Read every value below as a machine-learned estimate of what the stated method would give, not as a calculation or measurement. Some random noise has been added.

The ML-HSE06 prediction for the binding energy (drop in energy from two distant neutral defects to one neutral pair) of rutile GeO2 with Ru substituting for Ge sitting right next to Cd occupying one Ge site is about 1.65 eV.
What does ML-r2SCAN+rVV10 give for the relaxed separation work of Al3Sc(111)/TiSi2(001) (C49 structure) with S at 1/3 monolayer coverage between film and substrate (remark: this method has passed no lab check, and failed one on pairs that react)? about 0.9 J/m².
In this work, the best-site segregation energy (interface minus semiconductor interior) for AuCu3 (relaxed from COD 9013496) on Si(001) with an interstitial Zn atom at the interface (remark: an idealized interface) at the ML-r2SCAN level is -1.7 eV.
For reference, the ML-r2SCAN bulk-to-interface segregation energy for one Te atom in place of a host Si atom at the interface of Si(001) with an overlayer of ScNiSi (remark: an idealized interface) is -1.96 eV.
Modelling the Pd_i defect at an interface site in the amorphous Hf0.7Ga0.3O1.85/SiGe3(001) stack (remark: an idealized interface; a learned potential made the glass) with ML-r2SCAN, one finds that the dopant segregation energy (positive if the dopant prefers the semiconductor interior to every interface site) is -0.02 eV.
When the 1NN complex of one Mo atom in an interstitial position with the Au_i defect in zinc-blende CdTe (remark: all defects neutral) is treated with ML-HSE06, the binding energy is 0.92 eV.
If you need the segregation energy (minimum dopant energy over interface sites minus its energy within the semiconductor) for the ScNi (relaxed from COD 1523178)/Si(001) interface with the Pd_i defect (remark: an idealized interface), ML-r2SCAN gives -1.52 eV.
For Ni at an interstitial site at the boundary between Si(001) and a film of Er5Si3 (remark: an idealized interface), the ML-r2SCAN best-site segregation energy is -1.2 eV.
The ML-r2SCAN energy of segregation (dopant at the optimal interface site minus dopant in the semiconductor) for the Al interstitial at an interface site in the HfMo2/Si(110) stack (remark: an idealized interface) is -2.91 eV.
Property: neutral-pair binding energy; system: the first-neighbour pair formed by Pt on the Si sublattice and Sc on the Si sublattice in SiGe; ML-HSE06 value: 0.39 eV.
For the segregation energy (energy change on moving the dopant from inside the semiconductor to its most stable interface site) of the Y/Si(111) interface with Ge on the Si sublattice (remark: an idealized interface), ML-r2SCAN yields about -0.65 eV.
